Surrogate-model predictions

Compound, System, Functional, Binding energy (positive if they attract) (Fermi level at the host's own trapped hole's level) [eV]
baddeleyite-type hafnium oxide, P substitutional on Hf adjacent to an interstitial Cu atom, ML-estimated HSE06 hybrid DFT, 0.01